Formula & Functional & Interface energy [J/m²] \\
\hline
vanadium nitride–InGaP$_{2}$(001) interface & ML-r²SCAN & 0.78 \\
ruthenium dioxide–β-Ga$_{2}$O$_{3}$(100) interface & ML-r²SCAN & 1.45 \\
ZrCr$_{2}$–4H-SiC(0001) interface & ML-r²SCAN & 0.46 \\
palladium monotelluride–4H-SiC(0001) interface & ML-r²SCAN & 1.21 \\
Ru$_{2}$B$_{3}$–O-terminated diamond(001) interface & ML-r²SCAN & -1.78 \\
beryllium–c-BN(110) interface & ML-r²SCAN & 3.18 \\
Au$_{5}$Sn–InGaAs$_{2}$(001) interface & ML-r²SCAN & 0.32 \\
gadolinium hexaboride–AlGaSb$_{2}$(001) interface & ML-r²SCAN & 0.78 \\
Ta$_{3}$Sn–c-BN(001) interface & ML-r²SCAN & 3.53 \\
scandium trialuminide–Ga$_{2}$AsSb(001) interface & ML-r²SCAN & 0.54 \\
Nb3Ge on 6H-SiC(000-1) & ML-r²SCAN & 1.64 \\
YPt$_{2}$–silicon(111) interface & ML-r²SCAN & -0.18 \\